Machine-learning estimates, not calculations

With ML-estimated r²SCAN+rVV10, we obtain for a hexagonal SrPd$_{5}$(10$\bar{1}$0)/hexagonal ZnO(11$\bar{2}$0) junction (remark: this method failed a lab check: work of separation) a work per unit area to separate the interface into two free surfaces of 1.45 J/m2.

With ML-estimated r²SCAN+rVV10, we obtain for a tetragonal Sn(110)/hexagonal Be(0001) junction a work per unit area to separate the interface into two free surfaces of 1.44 J/m2.

With ML-estimated r²SCAN+rVV10, we obtain for a cubic TiIr$_{3}$(100)/hexagonal PtSn(10$\bar{1}$1) junction a work per unit area to separate the interface into two free surfaces of 3.67 J/m2.

Calculations on a cubic Ti$_{3}$AlN(100)/cubic LaB$_{6}$(111) junction with ML-estimated r²SCAN+rVV10 yield a work per unit area to separate the interface into two free surfaces of 2.15 J/m2.

With ML-estimated r²SCAN+rVV10, we obtain for Nb(110) on Ti$_{5}$Si$_{3}$(10$\bar{1}$0) (Mn5Si3 type) (remark: this method has passed no lab check, and failed one on pairs that react) a reversible work per unit area to separate the interface into two free surfaces of 4.13 J/m2.

With ML-estimated r²SCAN+rVV10, we obtain for a cubic CsBr(110)/tetragonal Ba$_{2}$ZnN$_{2}$(001) junction a work per unit area to separate the interface into two free surfaces of 0.42 J/m2.

Calculations on a tetragonal Pt$_{2}$Si(101)/tetragonal Sr$_{4}$As$_{2}$O(110) junction with ML-estimated r²SCAN+rVV10 (remark: this method failed a lab check: work of separation) yield a work per unit area to separate the interface into two free surfaces of 1.26 J/m2.

With ML-estimated r²SCAN+rVV10, we obtain for an orthorhombic YGe(010)/hexagonal BeO(10$\bar{1}$0) junction (remark: this method failed a lab check: work of separation) a work per unit area to separate the interface into two free surfaces of 1.58 J/m2.

Calculations on Pm-3m HfIr3(100) on I4/mmm Sr4P2O(001) with ML-estimated r²SCAN+rVV10 (remark: this method failed a lab check: work of separation) yield a work per unit area to separate the interface into two free surfaces of 2.1 J/m2.

Calculations on a tetragonal Cu$_{2}$ZnSnS$_{4}$(001)/orthorhombic Y$_{3}$TaO$_{7}$(010) junction with ML-estimated r²SCAN+rVV10 yield a work per unit area to separate the interface into two free surfaces of 1.29 J/m2.

With ML-estimated r²SCAN+rVV10, we obtain for an orthorhombic IrGe(001)/orthorhombic Pt$_{2}$Ge$_{3}$(001) junction a work per unit area to separate the interface into two free surfaces of 3.5 J/m2.

Calculations on a trigonal Ta$_{2}$C(0001)/tetragonal IrO$_{2}$(100) junction with ML-estimated r²SCAN+rVV10 yield a work per unit area to separate the interface into two free surfaces of 5.64 J/m2.